# Machine-learning estimates for known or invented materials

N-terminated diamond (111) contacted by RhIn by ML-r2SCAN with HSE06 band edges (remark: this method failed a lab check) → Schottky barrier to the conduction band 0.76 eV
3C-SiC (100) contacted by NbN by ML-r2SCAN with HSE06 band edges (remark: this method failed a lab check) → Schottky barrier to the conduction band 0.41 eV
H-terminated diamond (111) contacted by C49-TiSi2 by ML-r2SCAN with HSE06 band edges (remark: this method failed a lab check) → Schottky barrier to the conduction band 4.75 eV
GaN (10-10) contacted by MgIr2 by ML-r2SCAN with HSE06 band edges (remark: this method failed a lab check) → Schottky barrier to the conduction band 1.50 eV
V3Si on 6H-SiC(000-1) by ML-r2SCAN with HSE06 band edges (remark: this method failed a lab check) → Schottky barrier to the conduction band 1.05 eV
c-BN (110) contacted by NbAu2 by ML-r2SCAN with HSE06 band edges (remark: this method failed a lab check) → Schottky barrier to the conduction band 2.86 eV
In2AsP (110) contacted by Pt3Pb by ML-r2SCAN with HSE06 band edges (remark: this method failed a lab check) → Schottky barrier to the conduction band 0.03 eV
AlGaAs2 (001) contacted by LaC2 by ML-r2SCAN with HSE06 band edges (remark: this method failed a lab check) → Schottky barrier to the conduction band 0.60 eV